a-P2O5–In2O3–SnO2 (35.8 mol% P2O5, 26.8 mol% In2O3, 37.4 mol% SnO2); ML-r2SCAN (remark: a learned potential made the glass); static dielectric constant: 9.6
amorphous Te41Ge37Ti17Sc5 oxide; ML-r2SCAN (remark: a learned potential made the glass); static dielectric constant: 14.5
amorphous B66Hf15Ba14La5 oxide; ML-r2SCAN (remark: a learned potential made the glass); static dielectric constant: 8.5
amorphous Co78Nb17Si5 oxide; ML-r2SCAN (remark: a learned potential made the glass); static dielectric constant: 14.9
a-H13N45Si42 (2.571 g/cm3); ML-r2SCAN (remark: a learned potential made the glass); static dielectric constant: 7.9
a-Se46Ge36As18; ML-r2SCAN (remark: a learned potential made the glass); static dielectric constant: 14.4
amorphous Al47Y26Si14B13 oxynitride with 50% N; ML-r2SCAN (remark: a learned potential made the glass); static dielectric constant: 11.9
a-La2O3–Al2O3–HfO2 (57 mol% La2O3, 18.4 mol% Al2O3, 24.6 mol% HfO2); ML-r2SCAN (remark: a learned potential made the glass); static dielectric constant: 21.9
amorphous Hf42Zr36Bi22 oxide; ML-r2SCAN (remark: a learned potential made the glass); static dielectric constant: 22.9
amorphous Si67Ti33 oxide; ML-r2SCAN (remark: a learned potential made the glass); static dielectric constant: 6.50
amorphous Al52Mg27Hf18Nb3 oxide; ML-r2SCAN (remark: a learned potential made the glass); static dielectric constant: 11.4
a-Ge41Hf35Sb15Se9; ML-r2SCAN (remark: a learned potential made the glass); static dielectric constant: 21.2
a-ZnO–SnO2–Ga2O3 (47.8 mol% ZnO, 41.1 mol% SnO2, 11.1 mol% Ga2O3); ML-r2SCAN (remark: a learned potential made the glass); static dielectric constant: 14.0
a-Se94Sn3Te3; ML-r2SCAN (remark: a learned potential made the glass); static dielectric constant: 9.1
a-Se35S29Sr21P15; ML-r2SCAN (remark: a learned potential made the glass); static dielectric constant: 11.6
a-In2O3-Y2O3 (molar ratio 81:19); ML-r2SCAN (remark: a learned potential made the glass); static dielectric constant: 16.6
amorphous Hf67Si23Al10 oxide; ML-r2SCAN (remark: a learned potential made the glass); static dielectric constant: 13.5
amorphous Si62La21Al17 oxynitride with 48% N; ML-r2SCAN (remark: a learned potential made the glass); static dielectric constant: 11.8
amorphous P58In11S31; ML-r2SCAN (remark: a learned potential made the glass); static dielectric constant: 12.8
a-In2O3–ZnO–WO3–SiO2 (31.6 mol% In2O3, 34.2 mol% ZnO, 18.4 mol% WO3, 15.8 mol% SiO2); ML-r2SCAN (remark: a learned potential made the glass); static dielectric constant: 14.2
a-Al2O3–HfO2–BaO (30.7 mol% Al2O3, 51 mol% HfO2, 18.3 mol% BaO); ML-r2SCAN (remark: a learned potential made the glass); static dielectric constant: 12.9
a-La2O3–BaO–Al2O3 (32.1 mol% La2O3, 47.3 mol% BaO, 20.6 mol% Al2O3); ML-r2SCAN (remark: a learned potential made the glass); static dielectric constant: 18.0
amorphous As24Ge23Te44S9; ML-r2SCAN (remark: a learned potential made the glass); static dielectric constant: 19.9
amorphous Sn62Zn26Ge12 oxide; ML-r2SCAN (remark: a learned potential made the glass); static dielectric constant: 14.0
a-SiO2-HfO2-In2O3 (molar ratio 90.5:9:0.5); ML-r2SCAN (remark: a learned potential made the glass); static dielectric constant: 4.47
a-Al0.5Zr0.29Si0.21O0.97N0.52; ML-r2SCAN (remark: a learned potential made the glass); static dielectric constant: 13.3
a-BaO–Nb2O5–TiO2 (53.8 mol% BaO, 25 mol% Nb2O5, 21.2 mol% TiO2); ML-r2SCAN (remark: a learned potential made the glass); static dielectric constant: 15.9
a-SiO2–HfO2–MgO (61 mol% SiO2, 23 mol% HfO2, 16 mol% MgO); ML-r2SCAN (remark: a learned potential made the glass); static dielectric constant: 7.18
amorphous Te69La31 oxide; ML-r2SCAN (remark: a learned potential made the glass); static dielectric constant: 18.1
amorphous Si89Zr11 oxynitride with 10% N; ML-r2SCAN (remark: a learned potential made the glass); static dielectric constant: 5.08
a-Al2O3–CaO–SiO2 (53.8 mol% Al2O3, 24.6 mol% CaO, 21.5 mol% SiO2); ML-r2SCAN (remark: a learned potential made the glass); static dielectric constant: 8.3
a-SiO2–BaO–Al2O3–ZrO2 (51.4 mol% SiO2, 25.1 mol% BaO, 9.3 mol% Al2O3, 14.2 mol% ZrO2); ML-r2SCAN (remark: a learned potential made the glass); static dielectric constant: 9.0